Surrogate-model predictions

α-Al2O3 (R-3c), Be on Al's site next to Si on Al's site by ML-HSE06 => binding energy Eb (Be(Al)^{+} + Si(Al)^{+} -> (Be(Al)–Si(Al))^{2+}, energy released on pairing) -0.08 eV
wurtzite gallium nitride (P6_3mc, No. 186), Si–C defect pair (Si(Ga)–C(i)) by surrogate HSE06 => binding energy Eb (Si(Ga)^{+} + C(i)^{-} -> (Si(Ga)–C(i))^{0}, energy released on pairing) 1.05 eV
cubic gallium arsenide, Zr–vacancy defect pair (Zr(Ga)–V(Ga)) by ML-predicted HSE06 => binding energy Eb (neutral defects, energy released on pairing) 1.62 eV
β-gallium oxide, Sc–Li defect pair (Sc(Ga)–Li(i)) by ML-predicted HSE06 => binding energy Eb (Sc(Ga)^{0} + Li(i)^{+} -> (Sc(Ga)–Li(i))^{+}, energy released on pairing) 0.06 eV
molybdenite (molybdenum disulfide) (P6_3/mmc, No. 194), Re–Si defect pair (Re(Mo)–Si(Mo)) by ML-predicted HSE06 => binding energy Eb (Re(Mo)^{+} + Si(Mo)^{2-} -> (Re(Mo)–Si(Mo))^{-}, energy released on pairing) 0.84 eV
zinc-blende ZnS, F–Ga defect pair (F(S)–Ga(Zn)) by estimated HSE06 => binding energy Eb (n-type limit, EF = Ec, energy released on pairing) 0.76 eV
zirconium silicate (I4_1/amd, No. 141), P–S defect pair (P(Si)–S(O)) by estimated HSE06 => binding energy Eb (p-type limit, EF = Ev, energy released on pairing) -1.31 eV
tetragonal germanium dioxide, Ba–Li defect pair (Ba(Ge)–Li(Ge)) by surrogate HSE06 => binding energy Eb (neutral defects, energy released on pairing) 3.18 eV